Estimates, from a fitted model

For each compound: ML-estimated band gap [electron-volts]; ML-estimated melting point T_m [kelvins]; ML-estimated hardness [GPa]
AsBr3O: 2.80 334 0.94
Ni1.8Ba0.2Te3O8: 3.66 1212 3.92
Ce2GeTe5: 0.64 1439 2.27
Fe2B1.6Cr0.4S5: 1.36 1255 3.61
BeNa2Se2: 3.55 1154 1.38
Na2Hg(GeS3)2: 2.69 846 1.56
HgMgS4Sn: 2.23 1117 2.03
LiBa2Fe1.9Hf0.1N3: 0.73 1334 4.40
CsSbP2S6: 2.85 811 1.39
K0.75Rb2.25InMo4O15: 3.62 1104 2.79
Tl0.04K0.96NbSe2O7: 3.88 1024 2.77
InLa3MgS7 (P63, no. 173): 2.78 1601 3.98
ZnInAlTe4: 1.82 1175 2.14
Cd2SnTe2S1.98Se0.02: 1.44 1021 1.64
SrErAgS3 (Pnma): 2.70 1567 2.28
HgSe4SnSr: 2.06 1084 1.58
Cu0.05Zn0.95O: 3.13 1964 5.0
Cl5CsFeK: 2.27 733 0.96
Cl2CsIO2: 3.76 530 0.67
Ta2Pd0.75Fe0.25S6: 0.80 1448 3.02
Cu3Sn2In3S8: 1.33 1015 2.22
CdS0.95Te0.05: 2.29 1588 1.16
HfSrGe2O7: 5.28 1868 6.9
Pb0.3Sn0.2Se0.8Te0.7: 0.74 813 0.85